Rough figures, taken from calculations and perturbed at random

* monoclinic HfO2, S on O's site next to interstitial Li: approximate HSE06 (remark: a level of S_O–Li_i may be missing) charge transition level (+3/+1) below the conduction band minimum 3.69 eV
* monoclinic Ga2O3, substitutional S on the O site as a nearest neighbour of Mg on the Ga sublattice: approximate HSE06 transition level below conduction band (+3/+1) 2.88 eV